At the ML-r2SCAN level, YMn₂Au₉ [I4/mmm, tetragonal] shows a heat of formation of -0.37 eV/atom.

At the ML-r2SCAN level, the (10-1) surface plane of Y₆Te₂S [P2₁/c, monoclinic] shows a specific surface energy of 0.86 J/m^2.

According to ML-r2SCAN, an isolated Ge impurity in fcc zinc has a solution enthalpy referenced to the pure solute element of 0.67 eV.

At the ML-r2SCAN level, V_{Te} (q = 0) in Y₂TeS₂ [Immm, orthorhombic] (in the tellurium-rich limit) shows an energy of formation of 3.93 eV.